Estimates from a network trained on simulations for real and hypothetical materials (not first-principles results):

[ML-r²SCAN] Cs₆Cu₉Sb₅Se₁₀S₁₀ in Pmn2₁, at 300 K: lattice thermal conductivity κ_pure of isotopically pure material = 0.39 W/(m·K)
[ML-r2SCAN+rVV10] Ca(001) on YVO4(100) (zircon structure) (remark: this method failed a lab check): work of separation (WoS) = 1.40 J/m²